Estimated by a model fitted to DFT

germanium, Se_Ge-Cl_i complex by ML-estimated HSE06 → binding energy with the Fermi level at mid-gap 0.45 eV
AlN, vacancy-assisted Hf on Al sites (with V_Al) carrying total charge -2, wurtzite by ML-r2SCAN → migration barrier 2.72 eV
4H-SiC (space group P63mc), Si monovacancy directly beside one Te atom in place of a host C atom by ML-HSE06 (remark: shallow levels aren't counted) → thermodynamic +1/0 level above the valence band 1.41 eV
β-Ga2O3 (space group C2/m), nearest-neighbor pair of Ta on the Ga site and Sb on the Ga site by surrogate HSE06 → reaction energy gain for Sb_Ga(+2) + Ta_Ga(+2) → Sb_Ga–Ta_Ga(+4) -1.26 eV
monoclinic ZrO2, Cd on Zr's site next to N on O's site by estimated HSE06 (remark: shallow levels aren't counted) → transition level above valence band (+3/+2) 1.28 eV
cubic In2O3, Te substituting for O paired with a Co_i interstitial by estimated HSE06 → binding energy evaluated at the conduction band's bottom 0.19 eV
c-Si, P on Si's site next to interstitial Na by estimated HSE06 (remark: shallow levels aren't counted) → transition level above valence band (+2/0) 0.84 eV
GaN, P_int carrying total charge +1, wurtzite by surrogate r2SCAN → hopping barrier for long-range diffusion 1.24 eV
hafnon, HfSiO4, Y substituting for Hf paired with Na at a site normally held by Si at nearest-neighbour distance by ML-estimated HSE06 (remark: shallow levels aren't counted) → transition level above valence band (+1/0) 0.65 eV
HfZrO4 (space group Pc), Al migration by the interstitial mechanism, ordered ferroelectric, charge -1 by ML-HSE06 → diffusion barrier 1.48 eV
β-Si3N4 (space group P63/m), one Li atom in an interstitial position as a nearest neighbour of a single Zr atom replacing Si by ML-HSE06 → binding energy (positive if they attract) (Fermi level at the valence band's top) 0.25 eV
Cu2O (space group Pn-3m), substitutional Lu on the Cu site immediately neighbouring Na at an interstitial site by ML-HSE06 → energy gain upon Lu_Cu(0) + Na_i(+1) → Lu_Cu–Na_i(+1) 0.09 eV
SiGe, ordered as zinc blende (the real alloy is random), Al_Si substitution next to Zn at a Si site by ML-HSE06 → energy released by the reaction Al_Si(-1) + Zn_Si(-2) → Al_Si–Zn_Si(-3) -0.6 eV
m-HfO2, As_Hf substitution paired with yttrium substituting for hafnium by ML-predicted HSE06 (remark: shallow levels aren't counted) → energy of the -2/-4 transition above the valence band top 5.07 eV
2H-MoS2 (space group P63/mmc), Ni atom at an interstitial site beside a C interstitial by ML-HSE06 → binding energy (positive if they attract) (C_i(0) + Ni_i(0) → C_i–Ni_i(0)) 0.85 eV
rutile GeO2 (space group P42/mnm), In on Ge's site next to W on Ge's site by ML-predicted HSE06 → binding energy evaluated at the valence band's top 0.67 eV
SnO2 (space group P42/mnm), I in interstitial configuration in the +3 charge state, rutile by estimated HSE06 → diffusion barrier 1.27 eV
h-BN, Br occupying one N site and the Fe interstitial side by side by surrogate HSE06 → binding energy of the complex formed via Br_N(0) + Fe_i(0) → Br_N–Fe_i(0) 1.63 eV
cubic Y2O3 (space group Ia-3), Fe on Y's site next to interstitial Mn by estimated HSE06 (remark: shallow levels aren't counted) → (+4/+3) level measured from the valence band maximum 0.63 eV
α-Al2O3 (space group R-3c), interstitial Cu next to interstitial vanadium (V, which isn't a vacancy) by surrogate HSE06 (remark: shallow levels aren't counted) → E(1-/0) - E_VBM 7.42 eV
zinc-blende InP (space group F-43m), B on In's site next to W on In's site by ML-estimated HSE06 → pair binding energy at total charge +2 0.08 eV
wurtzite ZnO, interstitial F adjacent to the Li interstitial by estimated HSE06 → binding energy of the pair in charge state +1 0.39 eV
anatase TiO2, F_O-Mg_Ti complex by surrogate HSE06 → binding energy (positive if they attract) (F_O(+1) + Mg_Ti(0) → F_O–Mg_Ti(+1)) 0.37 eV
alpha-CaF2, nearest-neighbour configuration of As on the F sublattice and a single Li atom replacing Ca by ML-HSE06 (remark: shallow levels aren't counted) → thermodynamic +1/0 level above the valence band 4.03 eV